NiAl(110) on SnO2(100) (rutile structure) | ML-r2SCAN+rVV10 (remark: this method failed a lab check) | work of separation (WoS): 2.11 J m-2